# Predictions of a model fitted to DFT for materials that may not exist (not calculations)

ML-r2SCAN predicts that Sr3AsOTe3 in Cm, #8 has a ∂E_g/∂p of -7 meV/GPa. ML-r²SCAN+U predicts that Sr2TiWO6 in Fm-3m, #225 has a ratio of bulk modulus to shear modulus of 2.12. ML-r2SCAN predicts that Hg9(AsO4)4 in R3c has a non-SOC r2SCAN band gap of 2.13 eV. ML-r2SCAN gives GaCo4Bi in C2/m a cohesion energy calculated with SO coupling of 3.67 eV atom⁻¹. ML-r²SCAN+rVV10 shifted to the HSE06 gap predicts that CsKSn2Te3 in P-1 has a zero-frequency electronic birefringence Δn(0) of 0.41. ML-r2SCAN predicts that La3PmSc4O12 in Pm (at 300 K) has a median free path of the heat carriers of 71 nm. ML-r²SCAN+U predicts that CsCo2F6 in P2/c, #13 has an energy separation to the next conduction band of the same spin of 0.02 eV. ML-r²SCAN with spin–orbit coupling gives V2SiS4 in Fd-3m, #227 a valence-band spin-splitting constant of 0.0000 eV Å. ML-r²SCAN+rVV10 with HSE06 band edges predicts that the P4/nmm AgLaOS (001)/I4/mmm Ca4P2O (001) heterointerface, coincidence cell 2 has an E_c(AgLaOS) - E_c(Ca4P2O) of -0.19 eV. ML-r2SCAN gives YScGaCo4S9 in P4mm, #99 an interband imaginary permittivity ε″ at 5 eV of 6.41. ML-r²SCAN+rVV10 gives P-6m2 WN (10-10)/P6_3mc CuI (11-20) a minimum atom–atom distance between film and substrate of 2.08 Å. ML-r2SCAN gives CaY2Zn in P4mm, #99 a 700–1350 nm absorption cross section per volume of a sphere in water in the small-particle limit of 6.37 μm²/μm³. ML-r²SCAN+U predicts that HoInCo2O8 in P-3m1, #164 has a mean acoustic wave velocity of 2.63 km/s. ML-r2SCAN gives Cu2In3Al in R3m, #160 a first (lowest) plasmon energy of 12.5 eV. ML-r²SCAN+rVV10 gives Cr2Te3S in Pmm2, #25 a zero-point energy of 29.9 meV atom⁻¹. ML-r2SCAN predicts that Sr3(AsO4)2 in P21/c has an estimated E_g (direct) of 4.75 eV.